Estimated by a model fitted to DFT

TiRe(111) (Pm-3m)/Sn2S3(001) (Pnma) interface / estimated r2SCAN+rVV10 (remark: this method failed a lab check: work of separation) / work of separation W_sep: 3.07 J/m²
Al(111) (Fm-3m)/CdSe(0001)B (P6_3mc) interface / estimated r2SCAN+rVV10 (remark: this method failed a lab check: work of separation) / work of separation W_sep: 0.78 J/m²
Rh(001)/CaSnO3(001) / estimated r2SCAN+rVV10 (remark: this method failed a lab check: a work of adhesion's change between two substrates) / work of separation W_sep: 2.29 J/m²
Pd2Ge(10-10) (P-62m)/SiC(100) (F-43m) interface / estimated r2SCAN+rVV10 (remark: this method failed a lab check: work of separation) / work of separation W_sep: 4.17 J/m²
PdTe2(0001) (P-3m1)/4H SiC(0001)A interface / estimated r2SCAN+rVV10 (remark: this method failed a lab check: work of separation) / work of separation W_sep: 1.41 J/m²
LiZnN(110) (F-43m)/Nd2O2Se(0001) (P-3m1) interface / estimated r2SCAN+rVV10 / work of separation W_sep: 1.28 J/m²
Ag2BaS2(10-11) (P-3m1)/HfZrO4(101) (P-1) [baddeleyite (-101)] interface / estimated r2SCAN+rVV10 / work of separation W_sep: 0.88 J/m²
Pmmn Cu3Sn(100) on P3121 AlPO4(10-10) / estimated r2SCAN+rVV10 (remark: this method failed a lab check: work of separation) / work of separation W_sep: 0.52 J/m²
TmAu(110) (Pm-3m)/Nb3Si2(110) (P4/mbm) interface / estimated r2SCAN+rVV10 / work of separation W_sep: 3.34 J/m²
TiTe2(0001) (P-3m1)/ScNi2(110) (Fd-3m) interface / estimated r2SCAN+rVV10 / work of separation W_sep: 2.15 J/m²
TiB2(10-12) (P6/mmm)/RuAl(100) (Pm-3m) interface / estimated r2SCAN+rVV10 / work of separation W_sep: 6.57 J/m²
Cr(110)/NbSi2(11−21) / estimated r2SCAN+rVV10 (remark: this method has passed no lab check, and failed one on pairs that react) / work of separation W_sep: 4.02 J/m²